crystal & space group & case & functional & IP [eV] \\
\hline
monoclinic CuBaSi$_2$N$_3$ & P2$_1$/m, monoclinic & (10$\bar{2}$) face, from the bulk band edges & ML-r2SCAN & 2.61 \\
Ba2NCl & R-3m & (0001) surface, from the bulk band edges & ML-HSE06 & 5.00 \\
cubic PdOs$_3$Br$_{16}$ & P$\bar{4}$3n, cubic & (210) face, from the bulk band edges & ML-r2SCAN+rVV10 & 6.38 \\
Ra2SrPoO6 & R-3 & (11-20) surface, from the bulk band edges & ML-r2SCAN & 5.97 \\
monoclinic Be$_2$Ga$_2$As$_3$ & C2/m, monoclinic & (201) face, from the bulk band edges & ML-HSE06 & 4.71 \\
Fe6Ta4O19 & R3 & (11-20) surface, from the bulk band edges & ML-r2SCAN & 7.64 \\
monoclinic Co$_2$K$_3$F$_7$ & C2, monoclinic & (100) face, from the bulk band edges & ML-HSE06 & 5.26 \\
orthorhombic ThAl$_2$SrO$_6$ & Cmcm, orthorhombic & (101) face, from the bulk band edges & ML-r2SCAN & 6.52 \\
orthorhombic Zn$_3$YAs$_3$ & Ama2, orthorhombic & (110) face, from the bulk band edges & ML-HSE06 & 4.62 \\
orthorhombic barium silicide (BaSi$_2$) & Cmce, orthorhombic & (131) face, from the bulk band edges & ML-r2SCAN & 3.38 \\
triclinic Sn$_7$TcGe$_8$O$_{24}$ & P$\bar{1}$, triclinic & (10$\bar{1}$) face, from the bulk band edges & ML-HSE06 & 5.53 \\
InGaS2F2 & P-1 & (110) surface, from the bulk band edges & ML-HSE06 & 7.54 \\
monoclinic lead aluminate (PbAl$_2$O$_4$) & Cm, monoclinic & (10$\bar{2}$) face, from the bulk band edges & ML-HSE06 & 7.31 \\
trigonal HfIn$_2$O$_5$ & P$\bar{3}$m1, trigonal & (0001) face, from the bulk band edges & ML-HSE06 & 8.26 \\
triclinic InMg$_2$PN$_4$ & P1, triclinic & (1$\bar{1}$0) face, from the bulk band edges & ML-r2SCAN & 4.75 \\
monoclinic MgGeP$_2$O$_8$ & C2/m, monoclinic & (101) face, from the bulk band edges & ML-r2SCAN & 8.42 \\